Estimated by a model fitted to DFT

ML-predicted HSE06 run on wurtzite AlN (P63mc), Al on N's site next to Se on N's site (remark: shallow levels aren't counted) finished: transition level below conduction band (+2/+1) = 2.98 eV
surrogate HSE06 run on rutile TiO2, (Na_i + Cu_Ti) complex (remark: shallow levels aren't counted) finished: transition level below conduction band (+2/+1) = 3.15 eV
ML-HSE06 run on beta-Ga2O3, (V_Ga + Nb_Ga) complex (remark: shallow levels aren't counted) finished: transition level below conduction band (0/-1) = 2.69 eV